Machine-learning estimates, not calculations

{"compound": "V3B4(001) (Immm)/Au(100) (Fm-3m) junction", "method": "estimated r2SCAN+rVV10", "interface separation energy [J/m2]": 4.4}
{"compound": "Cu(111) (Fm-3m)/ScSb(100) (Fm-3m) junction", "method": "estimated r2SCAN+rVV10", "interface separation energy [J/m2]": 1.9}